# Machine-learning estimates for known or invented materials

compound & symmetry & system & method & remark & result \\
\hline
TaPt3/InAs (001) interface & - & - & ML-r2SCAN with HSE06 band edges & this method failed a lab check & electron barrier -0.29 eV \\
YC2/InP (001) interface & - & - & ML-r2SCAN with HSE06 band edges & this method failed a lab check & electron barrier 0.11 eV \\
bilayer LiNbCl6 & - & - & ML-r2SCAN+rVV10 & this method failed a lab check & work of separation 0.215 J/m² \\
a-Si0.52Ta0.22La0.2Al0.06O1.98 & - & - & an ML model of a learned potential & - & density 4.33 g/cm³ \\
solid solution of sulfur in copper at a temperature of 650 K & - & - & ML-r²SCAN & - & free energy of segregation to grain boundaries -0.97 eV \\
Pnma CoB(001) on Pnma SnS(100) & - & - & ML-r2SCAN+rVV10 with HSE06 band edges & this method failed a lab check & electron barrier 0.43 eV \\
YB3O6 & #72 & Cl_O, in the growth regime where the defect forms most readily & ML-r2SCAN with HSE06 band edges & further charges may be stable & formation energy with Fermi level in mid gap 2.51 eV \\
MgHgSn2As4 & #82 & - & ML-r2SCAN+rVV10 & without LO-TO splitting & highest zone-center phonon 293 cm-1 \\
amorphous aluminum zirconium hafnium oxynitride (Zr/(Al+Zr+Hf) = 0.32, Hf/(Al+Zr+Hf) = 0.22, N/(N+O) = 0.06) & - & - & ML-r²SCAN & a learned potential made the glass & static dielectric constant 16.2 \\
Rb5NiO4 & #61 & - & ML-r²SCAN & - & mean linear thermal expansion at 300 K 24.9 ppm/K \\
BaSnO3/Ba0.5Pb0.5Zr0.75Ge0.25O3 on a (001) SrHfO3 substrate & - & - & an ML model of a dielectric-dependent hybrid + spin-orbit coupling & this method failed a lab check & electron barrier from the first layer into the second 2.26 eV \\
Ni6Al2O9 & #162 & - & ML-r2SCAN+U & without LO-TO splitting & highest zone-center phonon 674 cm-1 \\